A fitted model's guesses for possibly hypothetical materials (not simulated directly):

ML-r²SCAN predicts that La3Mg4Sn4 (No. 71) has an elastic constant (C13) of 26 GPa.
ML-r²SCAN gives Ti2FeCoNi2Zn2 (No. 51) an elastic constant (C13) of 120 GPa.
ML-r²SCAN gives UIrGe (Pnma) an elastic constant (C13) of 115 GPa.
ML-r²SCAN gives Zn2GdPN4 (No. 82) an elastic constant (C13) of 134 GPa.
ML-r²SCAN predicts that Na4Sr2GeTe2S9 (No. 14) has an elastic constant (C13) of 18 GPa.
ML-r2SCAN+rVV10 gives ordered K1.5Na0.5MgSiO4 (No. 81) an elastic constant (C13) of 45 GPa.
ML-r²SCAN gives Rh4Co3Sn (No. 139) an elastic constant (C13) of 177 GPa.
ML-r²SCAN gives Zr12Ni17Ru2C8 (No. 12) an elastic constant (C13) of 136 GPa.
ML-r2SCAN+rVV10 predicts that ReSiO4N3H6 (P-1) has an elastic constant (C13) of 17 GPa.
ML-r²SCAN predicts that Sr3ScRhO6 (No. 9) has an elastic constant (C13) of 68 GPa.
ML-r²SCAN gives Ba3IrPd3Au4 (No. 8) an elastic constant (C13) of 54 GPa.
ML-r²SCAN predicts that Fe2IrPd7 (No. 194) has an elastic constant (C13) of 134 GPa.
ML-r²SCAN gives CuGa2SeS3 (P1) an elastic constant (C13) of 33 GPa.
ML-r²SCAN predicts that Sr2YBiBe2O7 (No. 46) has an elastic constant (C13) of 71 GPa.
ML-r2SCAN+rVV10 predicts that C8H14ZnN4O6 (No. 4) has an elastic constant (C13) of 18 GPa.
ML-r²SCAN gives La5Mn3Ga2Fe4Sn4 (R-3m) an elastic constant (C13) of 32 GPa.
ML-r²SCAN gives La2CeIr4Si3 (P-4m2) an elastic constant (C13) of 111 GPa.
ML-r²SCAN predicts that NbRuCPd (Pmmm) has an elastic constant (C13) of 198 GPa.
ML-r²SCAN predicts that BaAu2In3 (No. 12) has an elastic constant (C13) of 41 GPa.
ML-r²SCAN gives SrNiGe (No. 14) an elastic constant (C13) of 39 GPa.
ML-r²SCAN predicts that ScTh5C5 (No. 12) has an elastic constant (C13) of 69 GPa.
ML-r²SCAN predicts that Li2MgSiS4 (No. 7) has an elastic constant (C13) of 30 GPa.
ML-r²SCAN gives La3Co4As4O2 (No. 139) an elastic constant (C13) of 68 GPa.
ML-r2SCAN+rVV10 predicts that CdGa2Se4 (No. 2) has an elastic constant (C13) of 21 GPa.
ML-r²SCAN predicts that ZrPd2Si (No. 194) has an elastic constant (C13) of 126 GPa.
ML-r²SCAN gives Al3AgF10 (C2/c) an elastic constant (C13) of 49 GPa.
ML-r²SCAN predicts that NeBa2Mg3SF16 (No. 2) has an elastic constant (C13) of 34 GPa.
ML-r²SCAN predicts that Ca5LaAg6 (No. 71) has an elastic constant (C13) of 31 GPa.
ML-r²SCAN predicts that Sc4MnCo5 (No. 123) has an elastic constant (C13) of 66 GPa.
ML-r2SCAN+rVV10 gives BaSrCaSe3 (Pnma) an elastic constant (C13) of 28 GPa.
ML-r²SCAN predicts that Sc6C2OS3 (No. 12) has an elastic constant (C13) of 68 GPa.
ML-r²SCAN gives Ca2IrSi3 (No. 2) an elastic constant (C13) of 49 GPa.